Machine-learning estimates, not calculations

We ran estimated HSE06 on the Be_Ga-N_i complex in hexagonal GaN and found that its binding energy, neutral complex from neutral partners is 3.18 eV.
When Sc on Zn's site next to Sr on Zn's site in zinc-blende ZnS [F-43m] is calculated with ML-estimated HSE06, the binding energy, neutral complex from neutral partners is 0.1 eV.
When S on Si's site next to interstitial Cr in silicon is calculated with ML-estimated HSE06, the binding energy in the neutral charge state is 1.4 eV.
When a complex of a Ba atom occupying a C site and a vacant Si site in 4H-SiC is calculated with surrogate HSE06, the binding energy, neutral complex from neutral partners is 6.23 eV.
When a nearest-neighbor pair of a Mo atom occupying a Ga site and Mg on the Ga site in monoclinic Ga2O3 is calculated with surrogate HSE06, the energy gain upon Mg_Ga(-1) + Mo_Ga(+1) → Mg_Ga–Mo_Ga(0) is 0.48 eV.
We ran ML-HSE06 on Sb in place of one Ge atom next to a Ni interstitial in α-Ge and found that its defect-pair binding energy for Sb_Ge(+1) + Ni_i(0) → Sb_Ge–Ni_i(+1) is -0.07 eV.
We ran estimated HSE06 on the first-neighbour pair formed by one Cl atom in an interstitial position and C substituting for P in zinc-blende InP [F-43m] and found that its fixed-charge binding energy for C_P(-1) + Cl_i(+1) → C_P–Cl_i(0) is 1.05 eV.
We ran ML-HSE06 on tellurium in place of one arsenic atom beside phosphorus on the gallium site in zinc-blende GaAs [F-43m] and found that its energy lowering upon pairing, P_Ga(+2) + Te_As(+1) → P_Ga–Te_As(+3) is -0.96 eV.
We ran ML-HSE06 on a nearest-neighbor pair of barium replacing a zirconium atom and an As_Zr substitution in baddeleyite (ZrO2) and found that its binding energy when E_F lies at the conduction band's bottom is -0.58 eV.
We ran ML-predicted HSE06 on the As_O-Na_i pair in quartz (SiO2) [P3221] and found that its binding energy (positive if they attract) (Fermi level at mid-gap) is 1.38 eV.
When the Ag_Hf-K_Hf complex in monoclinic HfO2 [P21/c] is calculated with surrogate HSE06, the binding energy (positive if they attract) (Ag_Hf(-2) + K_Hf(-3) → Ag_Hf–K_Hf(-5)) is -0.32 eV.
We ran ML-predicted HSE06 on a nearest-neighbor pair of a Sn_Ca substitution and Ga substituting for Ca in CaF2 [Fm-3m] and found that its pair binding energy at total charge +1 is 0.45 eV.
When Cd on In's site next to Y on In's site in bixbyite In2O3 is calculated with ML-HSE06, the binding energy (positive if they attract) (Cd_In(0) + Y_In(0) → Cd_In–Y_In(0)) is 0.11 eV.
We ran ML-estimated HSE06 on Be on Cd's site next to a vacancy of Te in zinc-blende CdTe and found that its reaction energy gain for Be_Cd(0) + v_Te(+2) → Be_Cd–v_Te(+2) is 0.04 eV.
When a complex of an O atom occupying a Se site and Si substituting for W in 2H-WSe2 is calculated with surrogate HSE06, the binding energy of the 0 complex is 0.15 eV.
We ran ML-HSE06 on the nearest-neighbour pair of Cl substituting for O and the Sb-on-Ge substitution in alpha-quartz GeO2 [P3121] and found that its complex binding energy, Cl_O(+1) + Sb_Ge(+1) → Cl_O–Sb_Ge(+2) is -0.92 eV.
We ran surrogate HSE06 on a complex of Li in place of one Zr atom and a C_i interstitial in HfZrO4 [Pc] (an ordered alloy) and found that its binding energy of the neutral pair is 7.61 eV.
When the nearest-neighbour pair of one Ni atom in place of a host Al atom and Ag at a site normally held by Al in alpha-Al2O3 [R-3c] is calculated with ML-HSE06, the binding energy (positive if they attract) (Ag_Al(0) + Ni_Al(+1) → Ag_Al–Ni_Al(+1)) is 0.69 eV.
When the Cl_O-C_i pair in rock-salt MgO is calculated with estimated HSE06, the neutral-state association energy is 2.51 eV.
When substitutional Y on the Si site in the first coordination shell of a single P atom replacing Si in hafnon, HfSiO4 is calculated with ML-predicted HSE06, the stabilization energy of the pair in P_Si(+1) + Y_Si(+1) → P_Si–Y_Si(+2) is 0.03 eV.
We ran estimated HSE06 on interstitial Cu next to B substituting for C in C [Fd-3m] and found that its complex binding energy for total charge -1 is 0.32 eV.
We ran ML-predicted HSE06 on Hf on the Ga site next to Li at a Zn site in crystalline InGaZnO4, with Ga and Zn ordered in rows and found that its pair binding energy at total charge +1 is 0.15 eV.
When Sn on Si's site next to Zn on Si's site in β-Si3N4 is calculated with estimated HSE06, the binding energy (positive if they attract) (Sn_Si(-2) + Zn_Si(-2) → Sn_Si–Zn_Si(-4)) is -1.47 eV.
We ran surrogate HSE06 on a Zr vacancy next to a vacancy on the Zr site in zircon, ZrSiO4 and found that its energy gain upon v_Zr(-4) + v_Zr(-4) → v_Zr–v_Zr(-8) is -2.66 eV.
We ran ML-predicted HSE06 on Na on the Zn site paired with Te at an O site in wurtzite ZnO [P63mc] and found that its binding energy for all-neutral constituents is 1.43 eV.
We ran ML-HSE06 on the 1NN complex of an empty Ge lattice site with a single Au atom replacing Si in zinc-blende SiGe [F-43m] (an ordered alloy) and found that its binding energy evaluated at the valence band's top is 1.92 eV.
We ran ML-predicted HSE06 on the Ga-on-Ti substitution adjacent to B occupying one Ti site in rutile TiO2 [P42/mnm] and found that its fixed-charge binding energy for B_Ti(+1) + Ga_Ti(-1) → B_Ti–Ga_Ti(0) is 0.61 eV.
When a complex of an interstitial Cr atom and one S atom in place of a host N atom at nearest-neighbour separation in 2H-AlN is calculated with ML-estimated HSE06, the equilibrium binding energy at the valence band's top is -1.69 eV.
We ran surrogate HSE06 on As replacing an O atom next to substitutional As on the O sublattice in cuprite Cu2O and found that its binding energy (positive if they attract) (As_O(0) + As_O(+1) → As_O–As_O(+1)) is 1.54 eV.
We ran ML-estimated HSE06 on the 1NN complex of a single Mo atom replacing Sn with F at a site normally held by O in tetragonal rutile SnO2 and found that its binding energy in the neutral charge state is 0.15 eV.
We ran ML-estimated HSE06 on Lu on the La site beside a Lu atom occupying a La site in hexagonal La2O3 and found that its binding energy at E_F = the conduction band's bottom is -0.04 eV.
When a vacancy of Sb next to interstitial F in zinc-blende GaSb is calculated with ML-HSE06, the binding energy (positive if they attract) (Fermi level at mid-gap) is 1.42 eV.